Values estimated by a neural network (not first-principles results).

| crystal | space group | functional | high-frequency dielectric constant |
|---|---|---|---|
| TmMoO₄Cl | C2/m | ML-r2SCAN0 | 3.2 |